Output of a DFT surrogate for materials that may not exist

[ML-r2SCAN+rVV10] Cs2ThTe3 (C2/m, no. 12): effective mass of holes = 1.81 m_e